Calculated results with some random noise added

compound  system  method  rate-limiting migration barrier (within the (0 0 1) plane) [eV]
SiC  mobile interstitial Mo [+1], 4H, unpaired electrons: 1  approximate HSE06  3.33